Estimates, from a fitted model

ML-estimated enthalpy of formation [eV/at.]
PO3: -2.1
In2MgGd4Ge6Te16: -0.73
Ge2Co: -0.14
NdLi3I6: -1.5
triclinic SrSbBr7 (space group P-1, no. 2): -1.2
EuHf: -0.03
CsIBr2: -1.2
GaCr2O: -1.0
VMg3PO8: -2.9
Dy5EuBr3O7: -3.5
Co0.9Ni0.1As2.92: -0.24
Cd0.1Y0.03H2.9: 0.13
LiDyMg3Pd3F22: -2.6
ScBr3: -2.0
F0.2H2.8O1.098: -1.0
Co2Si3: -0.39